Estimated by a model fitted to DFT

P6_3/mmc Ti2InN (0001)/P6/mmm SrAg5 (10-10) interface by estimated r²SCAN+rVV10 => ideal work of separation 2.9 J/m2
Cmcm AgCuS (001)/P4_12_12 TeO2 (110) interface by estimated r²SCAN+rVV10 => ideal work of separation 0.8 J/m2
Im-3m W(110) on F-43m ZrCoBi(110) by estimated r²SCAN+rVV10 (remark: this method failed a lab check: work of separation) => ideal work of separation 4.1 J/m2
CuAu (101)–Ti-terminated Ti2GaC (0001) (211 MAX structure) interface by estimated r²SCAN+rVV10 (remark: this method has passed no lab check, and failed one on pairs that react) => ideal work of separation 4.1 J/m2